Surrogate-model predictions

Calculations on a film of TaB(111) (Cmcm) on WSi₂(101) (I4/mmm) with ML-estimated r²SCAN+rVV10 yield a work of separation of 3.78 J/m².